All results below come from a machine-learned surrogate that estimates what the named method would give; none is a calculation or measurement. Some random noise has been added.

If you need the pair dissociation energy (energy needed to split the neutral pair into isolated neutral defects) for a single vanadium interstitial with Mo at an interstitial site as its nearest neighbour in Al2O3 (R-3c), surrogate HSE06 gives -0.1 eV.
The surrogate r2SCAN value of the best-site segregation energy (interface minus semiconductor interior) for interstitial Ru located at the Ge(111)/Bi (arsenic type) boundary (remark: an idealized interface) is about -1.33 eV.
We consider the dopant-decorated vacancy CPV in germanium, for which the surrogate HSE06 cluster binding energy (isolated neutral vacancy and dopants minus the neutral cluster) is 1.5 eV.
Checked the surrogate r2SCAN interfacial dopant segregation energy for the Pd_i defect located at the Si(110)/Gd3Si5 boundary (remark: an idealized interface) and got -2.8 eV.
For a system consisting of interstitial Pd held at a dopant-vacancy complex of composition Bi2V in Si (remark: all defects neutral), the surrogate HSE06 binding energy of the added interstitial is about 2.2 eV.
Within surrogate r2SCAN, the minimum segregation energy (interface minus semiconductor interior, at the most favourable site) for an interface between Mg and Si(111) containing a single Ga atom replacing Si (remark: an idealized interface) comes to about -1.4 eV.
With exchange and correlation described by surrogate HSE06, the pairing energy (isolated neutral defects minus neutral pair, positive if bound) for the nearest-neighbour configuration of the Na-on-In substitution and Zr at a site normally held by In in InP is 1.75 eV.
For the defect-pair binding energy for a pair of adjacent defects in Ge (Fd-3m) comprising a substitutional Li atom and substitutional Al on the Ge site (remark: all defects neutral), the surrogate HSE06 value is about 1.03 eV.
